Machine-learning estimates, not calculations

{"formula": "hexagonal Co(0001) on top of tetragonal BaMoO4(101)", "xc": "estimated r2SCAN+rVV10", "remark": "this method failed a lab check: work of separation", "work of interfacial separation [J m-2]": 0.6}